Estimated by a model fitted to DFT

{"formula": "monoclinic HfO2", "sg": "P21/c", "case": "Al on Hf's site next to Sr on Hf's site", "xc": "ML-predicted HSE06", "remark": "shallow levels aren't counted", "CBM-referenced depth of ε(0/-1) [eV]": 4.89}
{"formula": "beta-Si3N4", "sg": "P63/m", "case": "one Al atom in place of a host Si atom with Zn on the Si sublattice as its nearest neighbour", "xc": "ML-predicted HSE06", "remark": "shallow levels aren't counted", "depth of the +1/0 level below the CBM [eV]": 5.76}